Surrogate-model predictions

ML-predicted r2SCAN run on SiC (P63mc), N_Si–V_Si pair [-3], 4H finished: diffusion barrier = 5.43 eV